Estimated by a model fitted to DFT

At the ML-predicted r²SCAN+rVV10 level, the rock-salt ThSe(100)/L12 ThRh<sub>3</sub>(110) interface shows a work of separation (WoS) of 3.45 J/m².
At the ML-predicted r²SCAN+rVV10 level, I41/amd Sn(101) on R-3m NaErS2(0001) (remark: this method failed a lab check: work of separation) shows a work of separation (WoS) of 0.46 J/m².
At the ML-predicted r²SCAN+rVV10 level, the cubic Co<sub>2</sub>MnSi(111)/cubic FeNi<sub>3</sub>(100) interface shows a work of separation (WoS) of 4.64 J/m².
According to ML-predicted r²SCAN+rVV10, the AlB2-type YSi<sub>2</sub>(11-20)/tetragonal Ba<sub>2</sub>ZnN<sub>2</sub>(001) interface (remark: this method failed a lab check: work of separation) has a work of separation (WoS) of 0.96 J/m².
According to ML-predicted r²SCAN+rVV10, Pnma Co2Si(100) on R-3c Ni3C(11-23) has a work of separation (WoS) of 4.3 J/m².
According to ML-predicted r²SCAN+rVV10, the hexagonal Cd(0001)/trigonal HfS<sub>2</sub>(0001) interface (remark: this method failed a lab check: work of separation) has a work of separation (WoS) of 0.48 J/m².
At the ML-predicted r²SCAN+rVV10 level, the bcc Ta(110)/orthorhombic RuAs<sub>2</sub>(010) interface (remark: this method failed a lab check: work of separation) shows a work of separation (WoS) of 3.92 J/m².
At the ML-predicted r²SCAN+rVV10 level, the tetragonal Ta<sub>3</sub>B<sub>2</sub>(110)/CsCl-type YbPd(111) interface shows a work of separation (WoS) of 3.26 J/m².